ML estimates for materials that may not exist (not first-principles results)

When a S-site vacancy in CaS (Fm-3m) is calculated with ML-HSE06 (remark: further charges may be stable), the (1+/0) charge transition level above the VBM is 2.73 eV.
When Cr2NiSrO8 (P-1) is calculated with ML-r2SCAN, the CBM effective mass is 6.9 m₀.
We ran ML-r2SCAN+rVV10 on amorphous Al0.36Zr0.24Y0.21Hf0.19O1.715 (remark: a learned potential made the glass) and found that its Young's modulus E is 138 GPa.
When a-SiO2/(Tc,Pr)O_x/a-HfO2 (Tc:Pr = 75:25 in the interlayer) is calculated with ML-r2SCAN (remark: a learned potential made the glass; this method failed a lab check; the HfO2 is largely crystalline), the V_th shift is -0.334 V.
When amorphous Hf83Al10N7 oxide is calculated with ML-r2SCAN with HSE06's shift (remark: a learned potential made the glass; this method failed a lab check), the predicted E_Tauc is 4.93 eV.
When Pt8Pd2Si (C2/m) is calculated with ML-r2SCAN, the Drude plasma frequency is 3.75 eV.
When a WC12As3N12F32(012) slab (P1) is calculated with ML-r2SCAN, the E_surf is 0.06 J/m^2.
When ThSiO4 (P21/c) is calculated with ML-r2SCAN, the high-frequency dielectric constant is 3.80.